These notes report only estimates from a machine-learned model of what the named methods would give, not calculations or measurements. Some random noise has been added.

In the estimated DFT-HSE06 description of the (W(i)–Br(Te)) defect complex in zinc-blende cadmium telluride (F-43m, cubic), the binding energy for neutral pair from neutral constituents (positive = bound) is about 0.4 eV.
If estimated DFT-HSE06 is used for a single Cr interstitial trapped by a vacant site bordered by four S in substitutional positions in Ge, the resulting interstitial trapping energy (energy before capture minus energy after, neutral charge states throughout) is 1.9 eV.
The estimated DFT-r2SCAN number for the best-site segregation energy (interface minus semiconductor interior) of interstitial Sc at the buried interface of ScCo-covered Si(110) (remark: an idealized interface) is about -2.3 eV.
The estimated DFT-HSE06 prediction for the complex binding energy (neutral defects, > 0 is attractive) of Al on Sc's site next to As on O's site in cubic Sc2O3 (Ia-3) is about 0.6 eV.
